{"compound": "BaGaAsO", "space_group": "P6₃mc, #186", "system": "tellurium substitutional on oxygen", "method": "ML-DD-RSH-CAM", "remark": "further charges may be stable", "ε(0/+) − Ev [eV]": 0.3}
{"compound": "melt-quenched amorphous Sn₀.₇₉Sr₀.₂₁O₀.₅₅N₀.₈₃", "method": "ML-r²SCAN+rVV10", "remark": "a learned potential made the glass", "energy of formation ΔEf [eV/atom]": -0.9}
{"compound": "PbAg2RaF8", "space_group": "P2/m", "method": "ML-r²SCAN", "effective mass of holes [mₑ]": 10}
{"compound": "GaVO₃", "space_group": "Cmc2₁, #36", "method": "ML-r²SCAN+U", "E_f [eV/atom]": -2.3}
{"compound": "CuAu (101)–scheelite-structured PbWO₄ (101) interface", "method": "ML-r²SCAN+rVV10", "remark": "this method failed a lab check", "W_sep [J/m²]": 0.6}
{"compound": "Ba₂EuPaO₆", "space_group": "C2/m, #12", "method": "ML-HSE", "predicted Eg [eV]": 3.7}
{"compound": "amorphous P40Ni40Al20 oxide", "method": "ML-r²SCAN+rVV10", "remark": "a learned potential made the glass", "mass density [g/cm^3]": 3.3}
{"compound": "MgV₂S₄(211) surface", "space_group": "I4₁22, #98", "method": "ML-r²SCAN", "surface energy [J/m²]": 0.7}
{"compound": "Ba₆Ca₃Mg", "space_group": "P2₁/m, #11", "method": "ML-r²SCAN", "shear modulus G [GPa]": 6}
{"compound": "MnCo₃Al₃", "space_group": "R3̄m, #166", "method": "ML-r²SCAN", "plasma energy [eV]": 3.7}
{"compound": "melt-quenched amorphous BaO-In₂O₃-SnO₂ (molar ratio 64.3:19:16.7)", "method": "ML-r²SCAN+rVV10", "remark": "a learned potential made the glass", "energy of formation ΔEf [eV/atom]": -2.4}
{"compound": "SmRh (110)/Si₃Ge (112) [diamond structure (110)] stack", "method": "ML-r²SCAN+rVV10", "remark": "this method failed a lab check", "W_sep [J/m²]": 2.8}